A fitted model's guesses for materials that may not exist:

With ML-r²SCAN, we obtain for the GaAs(110)–TiZn3 interface an interface energy of 0.65 J/m². With ML-r²SCAN, we obtain for the CdS(000-1)–Ni3Si interface an interface energy of 1.18 J/m². With ML-r²SCAN, we obtain for the AlGaSb2(110)–RhTe2 interface an interface energy of 0.32 J/m². Calculations on TaAl3 on BeTe(110) with ML-r²SCAN yield an interface energy of 1.35 J/m². With ML-r²SCAN, we obtain for the BeTe(001)–HfSi2 interface an interface energy of 0.47 J/m². Calculations on the AlN(10-10)–RhGa interface with ML-r²SCAN yield an interface energy of 2.22 J/m². Calculations on the GaN(10-10)–ScRh interface with ML-r²SCAN yield an interface energy of 0.38 J/m². Calculations on the AlN(10-10)–Pt3Ga interface with ML-r²SCAN yield an interface energy of 1.75 J/m². Calculations on the AlN(0001)–V3Sb interface with ML-r²SCAN yield an interface energy of 2.34 J/m². With ML-r²SCAN, we obtain for the AlP(001)–ScPt3 interface an interface energy of 0.51 J/m². With ML-r²SCAN, we obtain for the CdZnTe2(001)–MgB2 interface an interface energy of 0.58 J/m². With ML-r²SCAN, we obtain for NiAs2 on GaN(000-1) an interface energy of 1.78 J/m². Calculations on the InGaAs2(001)–ScPt3 interface with ML-r²SCAN yield an interface energy of 0.67 J/m². Calculations on the Si(001)–Ta3B4 interface, with Al segregated at the interface with ML-r²SCAN yield an interface energy of 1.64 J/m². Calculations on the Cd2SeTe(001)–TiGe2 interface with ML-r²SCAN yield an interface energy of 0.71 J/m². Calculations on the ZnO(000-1)–TaPt3 interface with ML-r²SCAN yield an interface energy of 1.29 J/m². Calculations on the AlP(001)–ReB2 interface with ML-r²SCAN yield an interface energy of 2.77 J/m². With ML-r²SCAN, we obtain for the 3C-SiC(110)–Y interface an interface energy of 0.76 J/m². Calculations on the InAlAs2(001)–PdAs2 interface with ML-r²SCAN yield an interface energy of 0.91 J/m². Calculations on the CdS(0001)–Pt2Ga3 interface with ML-r²SCAN yield an interface energy of 0.69 J/m². Calculations on the GaP(110)–CrB interface with ML-r²SCAN yield an interface energy of 2.02 J/m². Calculations on the ZnSe(110)–VB2 interface with ML-r²SCAN yield an interface energy of 1.70 J/m². Calculations on the In2AsP(001)–Pt3In interface with ML-r²SCAN yield an interface energy of 0.25 J/m². Calculations on Cr3Ge on InGaAs2(110) with ML-r²SCAN yield an interface energy of 1.71 J/m². Calculations on V3Pt on BP(001) with ML-r²SCAN yield an interface energy of 1.48 J/m². Calculations on Y2C on GaAs(110) with ML-r²SCAN yield an interface energy of -1.59 J/m². Calculations on the Si(001)–Lu5Si3 interface, with Zr segregated at the interface with ML-r²SCAN yield an interface energy of 0.65 J/m². Calculations on VB2 on BeTe(001) with ML-r²SCAN yield an interface energy of 1.94 J/m². With ML-r²SCAN, we obtain for AuAl2 on AlGaN2(000-1) an interface energy of 1.18 J/m². Calculations on the ZnS(110)–ScRh interface with ML-r²SCAN yield an interface energy of 0.00 J/m². Calculations on the GaAs(001)–α-FeSi2 interface with ML-r²SCAN yield an interface energy of 1.88 J/m². With ML-r²SCAN, we obtain for the c-BN(110)–Zr5Si3 interface an interface energy of 3.21 J/m².